Properties predicted by machine learning for known or invented materials.

Ba2Hg2Bi2O in P6_3/mmc by ML-r²SCAN+rVV10 → phonon free energy at 100 K 8 meV/atom
CdBeTe2 in P-4m2 by ML-DFT (r2SCAN) → phonon free energy at 100 K 26 meV/atom